Machine-learning estimates, not calculations

Task: estimate the ML-r2SCAN+rVV10 result for an orthorhombic Sr₂SnS₄(100)/monoclinic InNbO₄(010) junction.
Answer: work of interfacial separation 0.59 J/m^2